| crystal | symmetry | method | localized surface plasmon resonance quality factor −ε1/ε2 at 633 nm |
|---|---|---|---|
| Ge₆PSe₃S₂ | C2/m, #12 | ML-r2SCAN+rVV10 | 0.00 |